Properties predicted by machine learning (not simulated directly):

Q: What does ML-DFT (r2SCAN) give for a dilute Nb solute in W (space group Im-3m)?
A: The solution enthalpy referenced to the pure solute element is -0.3 eV.

Task: estimate the ML-DFT (r2SCAN) result for a dilute Mg solute in Fe (space group Im-3m).
Answer: solution enthalpy referenced to the pure solute element 1.2 eV

Q: What does ML-r2SCAN+rVV10 give for the dilute limit of Cu doping in bismuth (Bi) (space group R-3m)?
A: The solution enthalpy referenced to the pure solute element is 1.6 eV.

Task: estimate the ML-DFT (r2SCAN) result for a dilute Ni solute in Mg (space group Im-3m).
Answer: solution enthalpy referenced to the pure solute element 0.3 eV